Values estimated by a neural network (not calculations)

We ran ML-GGA-PBEsol on KLuZrPdRhO8 [#99] and found that its room-temperature resistivity is 58 uOhm cm.

We ran ML-r²SCAN on the (221) face of LaSb3 [#221] and found that its r²SCAN adsorption energy of OH is -0.87 eV.

When amorphous Si0.95Sn0.05O0.286N1.143 is calculated with ML-r²SCAN with HSE06's shift (remark: a learned potential made the glass; this method failed a lab check), the estimated Tauc optical gap is 4.17 eV.

We ran ML-r²SCAN on CrFe2Rh3 [#65] and found that its r2SCAN plasma frequency is 3.79 eV.

When an amorphous SiO2/HfO2 stack with an oxide layer whose cations are 75% lutetium and 25% gallium is calculated with ML-r²SCAN (remark: a learned potential made the glass; this method failed a lab check; the HfO2 is largely crystalline), the gate threshold voltage shift is -0.171 V.

When amorphous 76.5SiO2–17.9Y2O3–5.6La2O3 (mol%) is calculated with an ML model of a learned potential, the ρ is 3.53 g/cc.

We ran ML-r²SCAN on non-crystalline Si-Al-La-O-N (cation ratio Si:Al:La = 76:13:11, N/(N+O) = 0.12) (remark: a learned potential made the glass) and found that its formation energy per atom is -2.77 eV atom⁻¹.

We ran ML-HSE06+SOC on the In0.5Ga0.5P–aluminum antimonide heterointerface grown on GaAs(110) (remark: this method failed a lab check) and found that its conduction band lineup (AlSb measured from In0.5Ga0.5P) is -0.32 eV.

We ran ML-r²SCAN+rVV10 on amorphous 26.6Al2O3–45.6CaO–27.8SiO2 (mol%) (remark: a learned potential made the glass) and found that its formation energy per atom is -3.25 eV atom⁻¹.

We ran ML-r²SCAN on Li12Y2Sc4V3Si3 [#115] and found that its r2SCAN plasma frequency is 1.74 eV.

When Ni(111) on VN(001) (rock salt structure) is calculated with ML-r²SCAN+rVV10 (remark: this method failed a lab check), the interfacial cleavage energy is 2.58 J m⁻².

When SrNiRhGa2 [#129] is calculated with ML-LDA, the K0 is 108 GPa.

We ran ML-HSE06+SOC on the gallium arsenide–In0.375Al0.3125Ga0.3125P heterointerface grown on AlAs0.25P0.75(001) (remark: this method failed a lab check) and found that its valence band lineup (GaAs measured from In0.375Al0.3125Ga0.3125P) is 0.73 eV.

When the (010) face of RbBi3O4Cl2 [#38] is calculated with ML-r²SCAN, the VBM depth below vacuum is 5.98 eV.

We ran ML-r²SCAN with hybrid band edges on amorphous Al0.7Ga0.3O1.09N0.27 on 4H-SiC (remark: a learned potential made the glass; this method failed a lab check) and found that its conduction band offset (CBO, Al0.7Ga0.3O1.09N0.27 relative to 4H-SiC) is -0.04 eV.

We ran ML-HSE on Sn4Hf3TiO12 [Pm] and found that its static relative permittivity is 28.9.